Machine-learning estimates, not calculations

| Formula | Space group | Case | Method | Result |
|---|---|---|---|---|
| hafnon (HfSiO₄) | - | vacancy–aluminum complex (VSi–AlHf) | ML-HSE06 hybrid DFT | association energy (Fermi level at the valence band maximum, energy released on pairing) 0.91 eV |
| Ge | - | tin–silicon complex (SnGe–SiGe) | ML-estimated HSE06 hybrid DFT | association energy (neutral defects, energy released on pairing) 0.01 eV |
| GaP | - | copper–vacancy complex (Cuᵢ–V_P) | ML-predicted HSE06 hybrid DFT | association energy (V_P[1−] + Cuᵢ[1+] ⇌ (V_P–Cuᵢ)[0], energy released on pairing) 1.5 eV |
| monoclinic ordered Hf₀.₅Zr₀.₅O₂ | Pc, #7 | copper–vacancy complex (Cuᵢ–V_Zr), ordered alloy structure | surrogate HSE06 hybrid DFT | association energy (V_Zr[4−] + Cuᵢ[2+] ⇌ (V_Zr–Cuᵢ)[2−], energy released on pairing) 3.64 eV |
| tetragonal ZrSiO₄ | I4₁/amd, #141 | molybdenum–germanium complex (MoSi–GeZr) | estimated HSE06 hybrid DFT | association energy (neutral defects, energy released on pairing) 0.58 eV |
| β-Ga2O3 | C2/m | interstitial Li next to interstitial Li | ML-predicted HSE06 hybrid DFT | association energy (Liᵢ[1+] + Liᵢ[1+] ⇌ (Liᵢ–Liᵢ)[2+], energy released on pairing) -0.19 eV |
| anatase TiO2 | I41/amd | P on Ti's site next to interstitial Cl | ML-HSE06 hybrid DFT | association energy (neutral defects, energy released on pairing) 0.86 eV |
| theta-Al₂O₃ | - | molybdenum–fluorine complex (MoAl–FO) | surrogate HSE06 hybrid DFT | association energy (F_O[1+] + Mo_Al[1+] ⇌ (F_O–Mo_Al)[2+], energy released on pairing) -0.53 eV |